Estimated by a model fitted to DFT

We ran ML-predicted HSE06 on Sb on Si's site next to interstitial C in 4H-SiC in P63mc (remark: shallow levels aren't counted) and found that its E_c − ε(0/+) is 1.3 eV.